compound & space group & system & theory & formation enthalpy [eV] \\
\hline
aluminum molybdate & Pbcn & neutral O vacancy, O-rich & ML-r2SCAN & 5.13 \\
BaRhBi$_2$ & Cmcm & neutral Bi vacancy, Bi-rich & ML-r2SCAN & 1.50 \\
ZrLu$_3$Ge$_4$ & Cmmm & neutral Ge vacancy, Ge-rich & ML-r2SCAN & 1.77 \\
NaPrTe$_2$ & R$\bar{3}$m & neutral Te vacancy, Te-rich & ML-r2SCAN+rVV10 & 4.10 \\
Y$_2$Sc$_3$Al$_2$SnRh$_8$ & R3m & neutral Al vacancy, Al-rich & ML-r2SCAN & 3.05 \\
BaSn2 & C2/c & neutral Sn vacancy, Sn-rich & ML-r2SCAN & 1.01 \\
CuScS2 & P-3m1 & neutral S vacancy, S-rich & ML-r2SCAN & 3.46 \\
Nb$_3$CuN & Cmcm & neutral N vacancy, N-rich & ML-r2SCAN & 3.83 \\
Bi$_2$O(SO$_4$)$_2$ & P$\bar{1}$ & neutral Bi vacancy, Bi-rich & ML-r2SCAN & 7.30 \\
Cs$_6$Ag$_3$Ta$_2$SbS$_{12}$ & Fddd & neutral Ag vacancy, Ag-rich & ML-r2SCAN+rVV10 & 1.48 \\
Ni$_3$Sn$_5$GePIr$_3$ & P$\bar{6}$2m & neutral Sn vacancy, Sn-rich & ML-r2SCAN & 1.56 \\
AgAsSe$_2$ & Cc & neutral Se vacancy, Se-rich & ML-r2SCAN & 1.10 \\